Estimated by a model fitted to DFT

| compound | theory | remark | ideal work of separation [J m⁻²] |
|---|---|---|---|
| Fm-3m Co(100) on Pa-3 CuS2(100) | ML-predicted r2SCAN+rVV10 | - | 3 |
| Ta(110) on AgAlS2(101) | ML-predicted r2SCAN+rVV10 | this method failed a lab check: work of separation | 2.39 |
| LaPb3(110) on cubic C(110) | ML-predicted r2SCAN+rVV10 | this method failed a lab check: work of separation | 2.48 |
| I4/mcm Ta2B(211) on P-6m2 LiPd(0001) | ML-predicted r2SCAN+rVV10 | - | 4.01 |
| F-43m AlP(111)A on P-6m2 InSe(0001) | ML-predicted r2SCAN+rVV10 | - | 0.54 |
| Ni3Se2(10-11) on CoGa3(001) | ML-predicted r2SCAN+rVV10 | - | 2.13 |
| Fm-3m CoSi2(111) on Pm-3m PdCu3(110) | ML-predicted r2SCAN+rVV10 | - | 3.44 |
| bcc W(100) on Pr2O2Te(101) | ML-predicted r2SCAN+rVV10 | this method failed a lab check: work of separation | 1.78 |
| Ni3B(011) on ErMg(100) | ML-predicted r2SCAN+rVV10 | - | 4.03 |
| SrHg(100) on VTc(110) | ML-predicted r2SCAN+rVV10 | - | 2.38 |
| Mo5Si3(100) on fcc Co(100) | ML-predicted r2SCAN+rVV10 | - | 4.85 |
| TmAu(100) on AlInN2(100) [wurtzite (11-20)] | ML-predicted r2SCAN+rVV10 | this method failed a lab check: work of separation | 3.05 |